Surrogate-model predictions

## Mg(0001) on top of NiGe(111) (MnP type)
ML-r2SCAN+rVV10 results
remark: this method has passed no lab check, and failed one on pairs that react
ideal work of separation: 1.77 J m-2

## Fm-3m CaSe(100)/Im-3 IrP3(100) interface
ML-r2SCAN+rVV10 results
ideal work of separation: 0.46 J m-2

## P-6m2 WC(10-10)/P6_3mc ZnO(10-10) interface
ML-r2SCAN+rVV10 results
remark: this method failed a lab check: work of separation
ideal work of separation: 1.55 J m-2

## P4/mbm Mo3B2(100)/Fm-3m VN(100) interface
ML-r2SCAN+rVV10 results
ideal work of separation: 3.23 J m-2

## P6_3/mmc NiAs(10-10)/Pna2_1 ZnGeN2(010) interface
ML-r2SCAN+rVV10 results
remark: this method failed a lab check: work of separation
ideal work of separation: 1.24 J m-2

## R-3m Bi(0001)/Pm-3m AuZn(100) interface
ML-r2SCAN+rVV10 results
ideal work of separation: 0.97 J m-2

## Pm-3m TiIr3(110)/P6_3mc CdBr2(0001) interface
ML-r2SCAN+rVV10 results
remark: this method failed a lab check: work of separation
ideal work of separation: 0.55 J m-2

## P6_3/mmc Be(0001)/R3m InSe(0001) interface
ML-r2SCAN+rVV10 results
remark: this method failed a lab check: work of separation
ideal work of separation: 0.23 J m-2

## P6_3/mmc LiNbO2(0001)/Fm-3m Rb2Se(111) interface
ML-r2SCAN+rVV10 results
ideal work of separation: 0.88 J m-2

## I4/mcm Hf2Si(101) on P4/mmm BaNb4O6(100)
ML-r2SCAN+rVV10 results
ideal work of separation: 3.02 J m-2

## I4_1/amd YSi2(103)/P6/mmm NbAu2(11-20) interface
ML-r2SCAN+rVV10 results
ideal work of separation: 2.85 J m-2

## Fm-3m BaF2(111) on F-43m GaP(111)A
ML-r2SCAN+rVV10 results
ideal work of separation: 0.63 J m-2

## R-3m LaCuO2(01-12) on P-3m1 BaMg2Sb2(10-11)
ML-r2SCAN+rVV10 results
ideal work of separation: 0.77 J m-2

## Ag(111) on top of BeO(10−10) (wurtzite type)
ML-r2SCAN+rVV10 results
remark: this method failed a lab check: a work of adhesion's change between two substrates
ideal work of separation: 0.56 J m-2

## F-43m LiZnP(110) on Pnma LaInO3(100)
ML-r2SCAN+rVV10 results
ideal work of separation: 1.37 J m-2

## Fm-3m Ag(111)/Fm-3m HfC(100) interface
ML-r2SCAN+rVV10 results
ideal work of separation: 1.6 J m-2

## Pmmn RuB2(100)/Pnma SnSe(100) interface
ML-r2SCAN+rVV10 results
remark: this method failed a lab check: work of separation
ideal work of separation: 1.27 J m-2

## Pnnm CuSe2(101)/Fm-3m Mg2Si(110) interface
ML-r2SCAN+rVV10 results
remark: this method failed a lab check: work of separation
ideal work of separation: 1.35 J m-2

## Tl(0001) on top of BN(0001) (layered boron nitride structure)
ML-r2SCAN+rVV10 results
remark: this method failed its lab check
ideal work of separation: 0.36 J m-2

## Fm-3m Au(100) on P42/mnm MnF2(101)
ML-r2SCAN+rVV10 results
remark: this method failed a lab check: work of separation
ideal work of separation: 0.57 J m-2

## R-3c InF3(0001)/R-3m CdCl2(0001) interface
ML-r2SCAN+rVV10 results
ideal work of separation: 0.15 J m-2

## Re(0001) on top of C(0001) (graphite structure)
ML-r2SCAN+rVV10 results
remark: this method failed its lab check
ideal work of separation: 0.71 J m-2

## Fm-3m ScB12(100)/Fm-3m ZrB12(100) interface
ML-r2SCAN+rVV10 results
ideal work of separation: 5.82 J m-2

## P6_3mc BeO(10-10)/C2/m BiSe2(10-1) interface
ML-r2SCAN+rVV10 results
ideal work of separation: 0.47 J m-2